Estimates for ideal, clean interfaces

Cu(111)/ilmenite-type ZnTiO<sub>3</sub>(10−14) interface by ML-predicted r²SCAN+rVV10 (remark: this method failed a lab check: a work of adhesion's change between two substrates) => work of separation 1.06 J/m²
Ag(001)/anti-rutile-type Ti<sub>2</sub>N(110) interface by ML-predicted r²SCAN+rVV10 (remark: this method has passed no lab check, and failed one on pairs that react) => work of separation 2.55 J/m²
LaPt<sub>2</sub>(100) (Fd-3m) with a SrGa<sub>4</sub>(112) (I4/mmm) overlayer by ML-predicted r²SCAN+rVV10 => work of separation 2.14 J/m²
P63/mmc WSe2(0001) on I41/amd BaCu2O2(001) by ML-predicted r²SCAN+rVV10 => work of separation 0.55 J/m²
SrZn<sub>2</sub>As<sub>2</sub>(0001) (P-3m1) with a Co(111) (Fm-3m) overlayer by ML-predicted r²SCAN+rVV10 (remark: this method failed a lab check: work of separation) => work of separation 2.03 J/m²
K<sub>2</sub>Se(111) (Fm-3m) with a ZnSb<sub>2</sub>O<sub>6</sub>(101) (P4<sub>2</sub>/mnm) overlayer by ML-predicted r²SCAN+rVV10 => work of separation 0.96 J/m²
NaCl(100) (Fm-3m) with a Ni<sub>3</sub>P(100) (I-4) overlayer by ML-predicted r²SCAN+rVV10 (remark: this method failed a lab check: work of separation) => work of separation 0.61 J/m²
HfZrO<sub>4</sub>(110) (P-1) [baddeleyite (110)] with a TiTe<sub>2</sub>(0001) (P-3m1) overlayer by ML-predicted r²SCAN+rVV10 (remark: this method failed a lab check: work of separation) => work of separation 0.45 J/m²
P-6m2 TaN(10-11) on Im-3m Li(110) by ML-predicted r²SCAN+rVV10 => work of separation 1.99 J/m²
Nb<sub>3</sub>B<sub>4</sub>(001) (Immm) with a Ti<sub>2</sub>C(110) (Fd-3m) overlayer by ML-predicted r²SCAN+rVV10 => work of separation 4.43 J/m²
SnS<sub>2</sub>(0001) (P-3m1) with a Co<sub>2</sub>Si(001) (Pnma) overlayer by ML-predicted r²SCAN+rVV10 (remark: this method failed a lab check: work of separation) => work of separation 1.59 J/m²
Ac(111) (Fm-3m) with a Zr<sub>2</sub>Se(100) (Pnnm) overlayer by ML-predicted r²SCAN+rVV10 => work of separation 1.7 J/m²